Rough figures, taken from calculations and perturbed at random.

The short answer is that the approximate r2SCAN meta-GGA transition level above valence band (-2/-3) for a Li–vacancy defect pair (Li$_\text{i}$–Va$_\text{Si}$) in α-quartz SiO$_2$ (P3$_2$21) (remark: the atom fills the vacancy; v_Si–Li_i(-3) may not be converged) is about 3.91 eV.
The approximate r2SCAN meta-GGA result for the segregation energy (from the interior of Si0.75Ge0.25) of Zn in place of Ge or Si at the interface of Si0.75Ge0.25 on Si(110) (0.6×10¹⁴ per cm²) (remark: the alloy is an ordered stand-in) is about 0.04 eV.
The approximate HSE06 hybrid DFT segregation energy (from the interior of In0.25Ga0.75As) for interstitial H at the In$_{0.25}$Ga$_{0.75}$As/GaAs(001) interface (1.56×10¹⁴ per cm²) is 0.0 eV.
Entry for an Y–C defect pair (YHf–CO) in monoclinic HfO$_2$: approximate r2SCAN meta-GGA lowest energy found relative to the nearest pair (charge -3, 4.92 Å apart) = -0.60 eV.
Q: What is the approximate r2SCAN+rVV10 with HSE06 band edges electron barrier for a MAX-phase Ti$_2$AlN(0001) contact on rhombohedral indium monoselenide (0001) (remark: this method failed a lab check: a barrier's change between two metals on one substrate)? A: 0.57 eV.
The predicted lowest energy found relative to the nearest pair (charge +3, 4.7 Å apart) for Al on Mg's site next to a vacancy of O in MgO (Fm-3m), using approximate r2SCAN meta-GGA, is about -0.4 eV.
For Au-doped Ag at 750 K, the free energy of segregation to grain boundaries at the approximate r2SCAN meta-GGA level of theory is -0.1 eV.
The metastable transition level above valence band (-2/-3) for an O–O defect pair (O$_\text{i}$–O$_\text{i}$) in cubic Y$_2$O$_3$, according to approximate HSE06 hybrid DFT, is 3.11 eV.
The short answer is that the approximate r2SCAN+rVV10 with HSE06 band edges hole barrier from the lower sheet into the upper for 1L-gallium(II) sulfide/1L-platinum diselenide (remark: this method failed a lab check: barrier for holes) is 0.69 eV.
Within the approximate PBE0 approximation, the transition level above valence band (-2/-3) for a C–Al defect pair (CSi–AlSi) in β-Si$_3$N$_4$ takes the value about 4.99 eV.
The approximate r2SCAN meta-GGA result for the migration barrier (along [0 0 1]) of migration of the Na interstitial in polar orthorhombic HfO$_2$ (Pca2$_1$, q = +1) (remark: 2 of the search's elastic bands or relaxations gave no result, which could hide a lower path) is 1.86 eV.
The approximate r2SCAN meta-GGA result for the activation energy of diffusion of Pt-vacancy-assisted migration of Pt-site W in fcc Pt (Fm-3m) is about 3.0 eV.
In the approximate r2SCAN+rVV10 with HSE06 band edges description of indium(001)/ML WSSe (S side down) (remark: this method failed a lab check: a barrier's change between two contacts, against spectra), the electron barrier is 0.67 eV.
What does approximate r2SCAN (VASP, relaxed) give for the segregation energy from the bulk of Se for Si in the film (site 20, with 6 Ti and 1 Si as neighbours) at a contact of amorphous Ti0.50(Si,Ge)0.50 on Si0.5Ge0.5, wide sample 9? about -2.0 eV.
The transition level above valence band (+2/+1) that approximate r2SCAN meta-GGA assigns to a S–Ge defect pair (SSi–GeSi) in diamond cubic Si is 0.05 eV.
The entry for Sb substituting for As or P at the In$_{0.5}$Ga$_{0.5}$P/GaAs(001) interface (0.78×10¹⁴ per cm²) records the approximate r2SCAN meta-GGA segregation energy (from the interior of In0.5Ga0.5P) as -0.1 eV.
For the valence offset (film less substrate) for the orthorhombic silver(III) oxide (110)/orthorhombic strontium metavanadate (101) heterojunction, the approximate r2SCAN+rVV10 with HSE06 band edges value is about 0.47 eV.
Within approximate r2SCAN+rVV10 with HSE06 band edges, the valence offset (film less substrate) for I-42d SiO2(001) on F-43m GaP(100) comes to about -4.1 eV.
